Estimates, from a fitted model

# ML-estimated highest phonon frequency [cm⁻¹]; ML-estimated Debye temperature [kelvin]
AuBa<sub>2</sub>Si<sub>3</sub>: 410 271
Li<sub>2.49</sub>Mn<sub>3</sub>Ni<sub>0.51</sub>O<sub>8</sub>: 670 559
Sn<sub>2</sub>Pr<sub>2</sub>S<sub>7</sub>: 340 290
Cd<sub>0.71</sub>Sr<sub>0.29</sub>F<sub>2</sub>: 370 318
CaIr<sub>0.7</sub>Rh<sub>0.3</sub>O<sub>3</sub>: 680 398
LiRbGe<sub>4</sub>O<sub>9</sub> (space group Pca2<sub>1</sub>, #29): 990 417
SrFeAsO: 470 302
CuKTe<sub>2</sub>: 190 166
PdLi<sub>2</sub>B<sub>2</sub>: 1000 462
As<sub>3</sub>MoO<sub>6</sub>: 850 275
GdPPt: 270 260
LiFeP<sub>0.95</sub>V<sub>0.05</sub>HO<sub>5</sub> (space group P-1, #2): 2200 534
CaYbO<sub>3</sub>: 650 427
AsBMoO<sub>7</sub>: 1200 392
Tl2GeF6: 580 156
Mg<sub>3</sub>RbI<sub>7</sub>: 280 124
CeAs<sub>2</sub>Au: 190 228
In<sub>0.75</sub>Ga<sub>0.25</sub>Se: 260 183
TaTlSi3O9 (space group P-6c2): 1200 414
RbRu2Au: 260 167
Eu<sub>3</sub>Si<sub>2</sub>As<sub>4</sub>: 400 245
Ti<sub>0.94</sub>Mo<sub>0.06</sub>C<sub>0.96</sub>: 630 904
HoO<sub>4</sub>Sb: 770 425
Mg<sub>2</sub>As<sub>0.6</sub>P<sub>1.4</sub>O<sub>7</sub>: 1200 637
Si<sub>2</sub>CuCrS<sub>6</sub>: 590 342
Eu3Ga3P4O19: 1100 459
TiLaBi<sub>0.85</sub>Nd<sub>0.15</sub>MnO<sub>6</sub>: 720 402
Cd<sub>0.72</sub>Ag<sub>0.28</sub>I: 150 116